RbAg2ZnCl5 [No. 8] by ML-r2SCAN -> electron effective mass 0.41 mₑ
Zn3InRu16AuO3 [No. 157] by ML-r2SCAN -> intraband plasma frequency 3.74 eV
InAlP (In fraction 0.25)/ZnCdSe (Zn fraction 0.75) interface, (001) orientation, at the in-plane lattice constant of Ge by ML-HSE06+SOC (remark: this method failed a lab check) -> CBO (Zn0.75Cd0.25Se relative to In0.25Al0.75P) -0.12 eV
amorphous Al70Ti30 oxide by ML-r2SCAN+rVV10 (remark: a learned potential made the glass) -> ΔE_form -3.25 eV/atom
amorphous Mo79Zr16Bi5 oxide by ML-r2SCAN+rVV10 (remark: a learned potential made the glass) -> material density 4.90 g/cm^3
Bi4Si3O12(110) [I-43d] grown on RbNdS2(10-14) [R-3m], lattice match 2 by ML-r2SCAN+rVV10 with HSE06 band edges (remark: 4f levels left out) -> VBO (Bi4Si3O12 relative to RbNdS2) -1.45 eV
Fe12Co9SiGe6 [No. 160] by ML-r2SCAN (remark: without LO-TO splitting) -> highest-frequency Γ mode without LO–TO splitting 309 1/cm
HfTiRh2Sb2 [Pm], (001) surface, from the bulk band edges by ML-r2SCAN -> ionisation energy 4.32 eV
ScSeF [No. 96] by ML-r2SCAN -> static εr 16.2
amorphous tellurium zirconium oxide (Te0.71Zr0.29O2) by ML-r2SCAN+rVV10 (remark: a learned potential made the glass) -> ΔE_form -1.83 eV/atom
Ti2NbSn6 [No. 162] by ML-rev-vdW-DF2 -> formation energy -0.18 eV/atom
GaAs/ZnSSe (Se fraction 0.9375) interface, (001) orientation, at the in-plane lattice constant of GaAs by ML-HSE06+SOC (remark: this method failed a lab check) -> VBO (GaAs relative to ZnS0.0625Se0.9375) 0.92 eV
NaMg4Zn8Pd16Br3 [No. 6] by ML-r2SCAN -> intraband plasma frequency 3.53 eV
C5H7ClNO4PZn [P21/c] by ML-r2SCAN+rVV10 (remark: without LO-TO splitting) -> highest-frequency Γ mode without LO–TO splitting 3445 1/cm
amorphous Ge–Sb–Se (24 at.% Ge, 20 at.% Sb and 56 at.% Se) by an ML model of a learned potential -> mass density ρm 4.81 g/cm^3
scandium disilicate [No. 12], F_O defect, in the growth limit that most favours this defect by ML-r2SCAN with HSE06 band edges (remark: further charges may be stable) -> defect formation energy E^f for a mid-gap Fermi level -0.07 eV